## vanadium(II) phosphate (V<sub>3</sub>(PO<sub>4</sub>)<sub>2</sub>) in C2/m, (10-1) slab
ML-r²SCAN results
ionization energy: 3.82 eV

## BaCu<sub>6</sub>HgIn<sub>6</sub>O<sub>14</sub> in R-3, (0001) slab
ML-r²SCAN results
ionization energy: 4.32 eV

## Mg<sub>2</sub>RuO<sub>4</sub> in Cmmm, (201) slab
ML-r2SCAN+rVV10 results
ionization energy: 4.60 eV

## H3BO3 in P-1, (100) surface
ML-r²SCAN results
ionization energy: 7.65 eV

## Ca<sub>3</sub>Al<sub>2</sub>Sb<sub>4</sub> in P2<sub>1</sub>2<sub>1</sub>2<sub>1</sub>, (011) slab
ML-r²SCAN results
ionization energy: 4.18 eV

## GeF<sub>3</sub> in P4<sub>2</sub>/mcm, (113) slab
ML-r²SCAN results
ionization energy: 8.38 eV

## thallium gallium diselenide (TlGaSe<sub>2</sub>) in Pna2<sub>1</sub>, (001) slab
ML-r²SCAN results
ionization energy: 5.43 eV

## NaMnP in C2, (10-1) surface
ML-r2SCAN+rVV10 results
ionization energy: 3.20 eV

## C11H13N3O3 in P21, (10-2) surface
ML-r2SCAN+rVV10 results
ionization energy: 5.35 eV

## KSr<sub>2</sub>Ta<sub>3</sub>O<sub>10</sub> in I-4m2, (110) slab
ML-r²SCAN results
ionization energy: 5.84 eV

## tellurium monoiodide (TeI) in C2/m, (021) slab
ML-r2SCAN+rVV10 results
ionization energy: 5.92 eV

## Sr<sub>3</sub>Ti<sub>2</sub>O<sub>7</sub> in P4/mmm, (111) slab
ML-r²SCAN results
ionization energy: 4.81 eV